Estimates, from a fitted model

ML-estimated energy gap [eV]:
NiZr2S2N2 = 1.13
Y2CI2 = 0.80
ZnYAsS = 1.58
Ba3Te9P2 = 1.15
Na2Ge2Zn3S8 = 3.18
Al4GeSe7 = 2.90
V2MnSb2O9 = 1.84
KAuI3.9Br0.1O12 = 2.65
Cs0.1Na0.9FeO2 = 2.61
In1.85Sn0.15O3 = 3.72
Cd2GeS4 = 2.67
EuZrSe0.25S2.75 = 1.22
K2Na2Sm4Sb2O13 [C2/c] = 4.29
Ag0.33Cu2.67VSe2Te2 [Cmm2] = 0.80
W0.94V0.06S2 = 1.90
CdSiH2O4 = 5.04